All results below come from a machine-learned surrogate that estimates what the named method would give; none is a calculation or measurement. Some random noise has been added.

Within ML-DFT-r2SCAN, the relaxed work of separation (cost per unit area of detaching the film, with the impurity on the more favourable face) for Pt(001) in contact with α-cristobalite-structured SiO2(101) across an interface containing O at 6.5 atoms per nm² (remark: not checked against measurements) comes to 0.08 J m-2.
ML-DFT-HSE06 puts the binding energy (positive if they attract) (between neutral defects) for the chromium–indium complex (CrGe–InGe) in diamond-cubic germanium at 0.2 eV.
In the case of interstitial Li next to interstitial Li in theta-Al2O3 (C2/m), the association energy (neutral pair from neutral constituents, positive if bound) from ML-DFT-HSE06 is 0.3 eV.
For reference, the ML-DFT-r2SCAN segregation energy (minimum dopant energy over interface sites minus its energy within the semiconductor) for a single Si atom replacing Ge at the interface of Ge(001) with an overlayer of Hf2Cu (remark: an idealized interface) is -0.2 eV.
The ML-DFT-HSE06 number for the complex binding energy (neutral defects, > 0 is attractive) of a pair made of the Nb interstitial and the Pt interstitial in zinc-blende Si₀.₅Ge₀.₅ (ordered alloy structure) is 0.91 eV.
If ML-DFT-HSE06 is used for the Mo_Sn–Cl_O pair in cassiterite (SnO2), the resulting binding energy for neutral pair from neutral constituents (> 0 is attractive) is 2.1 eV.
The ML-DFT-r2SCAN number for the interface segregation energy (lowest-energy interface site minus semiconductor bulk site) of a single Ga atom replacing Ge at the junction of Yb3Ge5 and Ge(111) (remark: an idealized interface) is 0.2 eV.
Entry for the La(111)/Ti2N(101) interface after the addition of 8.8e14 F atoms per square centimetre (remark: not checked against measurements): ML-DFT-r2SCAN interfacial work of separation (both surfaces relaxed, impurity retained by the one that binds it more strongly) = 1.2 J m-2.
The value we adopt for the ML-DFT-HSE06 binding energy (positive if they attract) (between neutral defects) of P on Al's site next to interstitial H in wurtzite AlN (P63mc) is 1.78 eV.
What does ML-DFT-HSE06 give for the pair binding energy (neutral defects, energy released on pairing) of a Bi dopant on a S site adjacent to a Cl dopant on a S site in 2H-tungsten disulfide? 1.27 eV.
Using ML-r2SCAN+rVV10, we find that the film-substrate work of separation (including relaxation, with the impurity remaining on the surface where it is more stable) for Mo(110) in contact with Si-ended CoSi(111) across an interface containing an amount of Zr equivalent to 0.57 ML (remark: this method has passed no lab check, and failed one on pairs that react) is about 4.5 J m-2.
For reference, the ML-DFT-r2SCAN relaxed work of separation (impurity left on the energetically preferred surface) for baddeleyite-structured ZrO2(-111) coated with Ir(001), with 0.58 ML of S at the boundary (remark: not checked against measurements) is 0.05 J m-2.
